ML estimates for real and hypothetical materials (not calculations)

Q: What does ML-r2SCAN + SOC give for SrAu2F8 (P21/c)?
A: The valence spin splitting is 0.0 meV.